ML-r²SCAN+rVV10 gives P63/mmc Ti(0001) on Pnma YScO3(001) (remark: this method failed a lab check) a separation work of 2.73 J/m2.